Machine-learning estimates, not calculations

According to estimated r²SCAN+rVV10, hexagonal Hf(0001) on top of cubic ZrRh3(100) has a work of separation (WoS) of 6.1 J/m².

According to estimated r²SCAN+rVV10, cubic VN(100) on top of cubic Pb(111) has a work of separation (WoS) of 0.87 J/m².

According to estimated r²SCAN+rVV10, hexagonal SrIn2P2(10-10) on top of tetragonal LaCuOSe(100) has a work of separation (WoS) of 0.59 J/m².

According to estimated r²SCAN+rVV10, tetragonal CuAu(110) on top of hexagonal Hf5Si3(0001) has a work of separation (WoS) of 3.86 J/m².